Q: What does ML-r2SCAN give for NaBPO₄F (Cc)?
A: The zero point energy is 101 meV/atom.

Task: estimate the ML-r2SCAN result for BaRhPdGe5 (Imm2).
Answer: elastic constant (C44) 36.4 GPa

Q: What does ML-r2SCAN give for CaLi₂C₂ (I4/mmm)?
A: The mean interband ε2 from 800 to 2500 nm is 9.4.

Task: estimate the ML-r2SCAN result for NbRhZn₂ (Pmmn).
Answer: interband ε2 (2 eV) 26.4

Task: estimate the ML-r2SCAN result for Mg2Ti3NiSb3Au3 (P4/m).
Answer: largest atomic moment 0.71 μB

Task: estimate the ML-r2SCAN+rVV10 with HSE06 band edges result for a PdTe₂(0001)/NaTmS₂(0001) Schottky contact (remark: this method failed a lab check; 4f levels left out).
Answer: hole barrier 0.29 eV

Q: What does ML-r2SCANh give for Ca3Nb2O8 (R-3m)?
A: The density is 3.84 g/cm³.

Task: estimate the ML-r2SCAN result for SrCa3Nb12Cu2As2 (R3m).
Answer: universal anisotropy index 0.64